{"compound": "Zn3InN", "space_group": "Pm-3m", "method": "ML-r2SCAN", "universal anisotropy index": 0.62}
{"compound": "monoclinic Sr₂La₃Rh₄", "space_group": "P2₁/c", "method": "ML-r2SCAN", "net magnetic moment [μB per atom]": 0.000}
{"compound": "Cu2CdSiTe2S2", "space_group": "Fmm2", "system": "F on S's site, in the growth that favours it most", "method": "ML-r2SCAN with HSE06 band edges", "remark": "further charges may be stable", "formation energy with Fermi level at valence band top (charge -1) [eV]": 2.84}
{"compound": "Fe2GaN", "space_group": "P63/mmc", "method": "ML-r2SCAN", "interband ε2 (0.75 eV)": 36.1}